Properties predicted by machine learning for known or invented materials (not simulated directly).

We ran ML-DFT (r2SCAN) on MnCo2B2 [I4/mmm, no. 139] and found that its elastic stiffness constant C66 is 197.3 GPa.
When MgSn2Se4 [P2/m] is calculated with ML-DFT (r2SCAN), the elastic stiffness constant C66 is 25.8 GPa.
We ran ML-DFT (r2SCAN) on W7Se2S8O4 [Cm] and found that its elastic stiffness constant C66 is 71.8 GPa.
We ran ML-DFT (r2SCAN) on La4Al3Pd9O26 [P-4m2] and found that its elastic stiffness constant C66 is 70.4 GPa.
When VZnPt4 [Cmmm, no. 65] is calculated with ML-DFT (r2SCAN), the elastic stiffness constant C66 is 101.3 GPa.
We ran ML-r²SCAN+rVV10 on CaY5Te6 [C2/m, no. 12] and found that its elastic stiffness constant C66 is 31.4 GPa.
When Y6Co2Sb [Immm] is calculated with ML-DFT (r2SCAN), the elastic stiffness constant C66 is 34.3 GPa.
We ran ML-DFT (r2SCAN) on Ir3B [Cmcm, no. 63] and found that its elastic stiffness constant C66 is 119.3 GPa.
We ran ML-DFT (r2SCAN) on TiNi4Al3 [P4/mmm, no. 123] and found that its elastic stiffness constant C66 is 59.0 GPa.
We ran ML-DFT (r2SCAN) on Mg6Ga10Ni3Pt3 [I-4m2, no. 119] and found that its elastic stiffness constant C66 is 45.0 GPa.
We ran ML-DFT (r2SCAN) on BaTa2F12 [P1, no. 1] and found that its elastic stiffness constant C66 is 9.1 GPa.
We ran ML-DFT (r2SCAN) on CuNi5Mo5Ru [C2/m, no. 12] and found that its elastic stiffness constant C66 is 130.3 GPa.